Machine-learning estimates, not calculations

* ZrRh3 (100) covered by CoGe (110): estimated r2SCAN+rVV10 work of separation W_sep 3.99 J m⁻²
* Er (0001) covered by Mo3Al2C (110): estimated r2SCAN+rVV10 work of separation W_sep 3.63 J m⁻²
* K2Te (111) covered by LaOF (001): estimated r2SCAN+rVV10 work of separation W_sep 0.37 J m⁻²
* R-3c Zr3O(0001) on P4mm BaTiO3(100): estimated r2SCAN+rVV10 (remark: this method failed a lab check: work of separation) work of separation W_sep 3.26 J m⁻²
* Sn-terminated CaSnO3 (010) with a Rh (001) overlayer: estimated r2SCAN+rVV10 (remark: this method failed a lab check: a work of adhesion's change between two substrates) work of separation W_sep 2.44 J m⁻²
* TiN(001) on MoO2(010) (tugarinovite structure): estimated r2SCAN+rVV10 (remark: this method has passed no lab check, and failed one on pairs that react) work of separation W_sep 1.71 J m⁻²
* TiO2 (101) [P42/mnm] covered by ThTe (111): estimated r2SCAN+rVV10 (remark: this method failed a lab check: work of separation) work of separation W_sep 2.81 J m⁻²
* LaScO3 (010) with a Co (0001) overlayer: estimated r2SCAN+rVV10 (remark: this method failed a lab check: a work of adhesion's change between two substrates) work of separation W_sep 1.29 J m⁻²
* P6222 NbSi2(0001) on Im-3m Li(111): estimated r2SCAN+rVV10 work of separation W_sep 2.17 J m⁻²
* NiSi2 (110) with a Ni (111) overlayer: estimated r2SCAN+rVV10 (remark: this method has passed no lab check, and failed one on pairs that react) work of separation W_sep 4.08 J m⁻²
* Pd4S (110) covered by Pd3B (001): estimated r2SCAN+rVV10 work of separation W_sep 3.2 J m⁻²
* BaSO4 (100) with a Sc (0001) overlayer: estimated r2SCAN+rVV10 (remark: this method failed a lab check: a work of adhesion's change between two substrates) work of separation W_sep 1.11 J m⁻²
* Im-3m Mo(111) on Pm-3m CuAu3(110): estimated r2SCAN+rVV10 work of separation W_sep 3.86 J m⁻²
* CoSi (100) covered by NbO (100): estimated r2SCAN+rVV10 work of separation W_sep 4.34 J m⁻²
* ScF3 (100) covered by Ba3TiS5 (001): estimated r2SCAN+rVV10 work of separation W_sep 1.05 J m⁻²
* YNiSb (100) covered by LaS (100): estimated r2SCAN+rVV10 (remark: this method failed a lab check: work of separation) work of separation W_sep 1.34 J m⁻²
* AlF3 (10−10) with a Pt (111) overlayer: estimated r2SCAN+rVV10 (remark: this method failed a lab check: a work of adhesion's change between two substrates) work of separation W_sep 0.28 J m⁻²
* V2B3 (111) covered by Co2B (211): estimated r2SCAN+rVV10 work of separation W_sep 4.48 J m⁻²
* Pm-3m FeNi3(111) on R-3 NaBiO3(0001): estimated r2SCAN+rVV10 (remark: this method failed a lab check: work of separation) work of separation W_sep 3.48 J m⁻²
* Im-3m Nb(110) on I41/a SrWO4(001): estimated r2SCAN+rVV10 (remark: this method failed a lab check: work of separation) work of separation W_sep 1.62 J m⁻²
* Bi2GeTe4 (0001) covered by Zr5Te4 (100): estimated r2SCAN+rVV10 (remark: this method failed a lab check: work of separation) work of separation W_sep 0.36 J m⁻²
* Fm-3m TiN(100) on Pm-3m PrB6(111): estimated r2SCAN+rVV10 work of separation W_sep 1.16 J m⁻²
* Cr2AlC (0001) covered by TaB (001): estimated r2SCAN+rVV10 work of separation W_sep 4.91 J m⁻²
* P63/mmc InGaO3(0001) on R-3m RbDyO2(0001): estimated r2SCAN+rVV10 work of separation W_sep 1.52 J m⁻²